Surrogate-model predictions

Q: What does ML-r²SCAN+rVV10 give for FeRh(110) covered by Cu(110)?
A: The interface separation energy is 3.5 J m-2.